Machine-learning estimates (not first-principles results)

We ran ML-r2SCAN, quasi-harmonic to first order on Sc₁₂Ba₅Sb₅ (space group Cm) and found that its mean linear thermal expansion at 300 K by r2SCAN is 13 10⁻⁶/K.

When a neutral Ta vacancy in ScSiTaO6 (space group Immm) (Ta-rich) is calculated with ML-r²SCAN, the formation energy is 16.5 eV.

We ran ML-r²SCAN on O₃FeSi₄ (space group Pmmn) and found that its hole mass is 1.0 m_e.

When Pnma Sn2S3(101) on R3c BiFeO3(11-20) is calculated with ML-r2SCAN+rVV10 with HSE06 band edges, the valence offset (film less substrate) is 1.8 eV.

We ran ML-HSE06 on amorphous Sb63La32Sr5 oxide (remark: a learned potential made the glass) and found that its estimated gap with tail states is 4.1 eV.

We ran ML-r2SCAN+rVV10 with HSE06 band edges on Im-3m Nb(110) on Pnma CaZrO3(010) (remark: this method failed a lab check) and found that its electron barrier is 1.5 eV.

We ran ML-r2SCAN+rVV10 on H₂Zr₂O₃F₄ (space group Fdd2) and found that its electron effective mass is 6 m_e.

When In₄SrAgS₈ (space group R3m) is calculated with ML-r2SCAN+rVV10, the shear modulus is 13 GPa.

When Ba in Pt at 800 K is calculated with ML-r²SCAN, the free energy of segregation to grain boundaries is -1.9 eV.

We ran ML-r2SCAN+rVV10 on AgMg(110) on LaAlO3(10−10) (rhombohedral perovskite structure) (remark: this method failed a lab check) and found that its work of separation is 1.0 J/m².

We ran ML-r2SCAN+rVV10 with HSE06 band edges on the Mg_In defect in AlIn₇As₈ (space group F4̄3m) (remark: further charges may be stable) and found that its transition level above valence band (0/-1) is 0.0 eV.

When C₁₀H₁₂Cl₂B₂Si (space group C2/c) is calculated with ML-r2SCAN+rVV10, the electron effective mass is 4 m_e.

We ran ML-r²SCAN on a film of ReCu on HfO₂, with 4.5 interfacial O atoms per nm² (remark: a learned potential made the glass) and found that its unrelaxed work of separation is 2.7 J/m².

We ran ML-r²SCAN on In₂Ca (space group Fd3̄m) and found that its bulk modulus is 45 GPa.

We ran an ML model of a dielectric-dependent hybrid + SOC on the junction between PbSnO₃ and BaZrO₃, (001) orientation, at the in-plane lattice constant of Ba₀.₅Pb₀.₅Hf₀.₅Ti₀.₅O₃ (remark: this method failed a lab check) and found that its electron barrier from the first layer into the second is 1.5 eV.

We ran ML-r²SCAN on amorphous W₀.₃₆Co₀.₃Ir₀.₁₃P₀.₂₁ (remark: a learned potential made the glass) and found that its formation energy is 0.0 eV/atom.